Estimates, from a fitted model

ML-estimated static relative permittivity:
Rb6HPd3I13: 6.2
BaTiSn₃O₉: 21
Zn₀.₉Mn₀.₁Se [F4̄3m]: 9
K₂Nd₂CO₆: 13
VAuO₄: 7.9
Y₂HBrCl₆: 6.7
Zn₂Se₃O₈: 11
Ca₄YBi₃O₁₀: 21
Sr₂BaTeO₆: 14
LiCu2BV2H2S10: 8
Mg₁.₇₂₈Ca₀.₀₇₂Fe₀.₂₂SiO₄: 7.6
K₃MnZnF₉: 7.0
Ca₂CdWCl₆: 7.5
Ca₂Sb₂Se₃O₂: 49
HCu₂VO₄: 9
YbSmO₃: 22
Rb₄V₂Fe₄Ag₂O₁₃: 11
Ag₃InS₃: 14
Y₂ZnPtS₆: 14
K3YZn3P4: 15
Sr₅LuNb₂Sb₃O₁₉: 21
SrZr₀.₆Ge₀.₄O₃: 24
Eu₃FeF₁₂: 9
Ba₂InNbHf₀.₀₀₈Ir₀.₀₁₂O₆.₀₆: 30